Estimates for ideal, clean interfaces

We ran estimated r2SCAN+rVV10 on Tl(0001) on YB2(10−11) (aluminium diboride structure) (remark: this method has passed no lab check, and failed one on pairs that react) and found that its work of separation (WoS) is 1.47 J/m².
When tetragonal V3B2(201) covered by cubic iron(II,III) oxide (110) is calculated with estimated r2SCAN+rVV10, the work of interfacial separation is 3.45 J/m².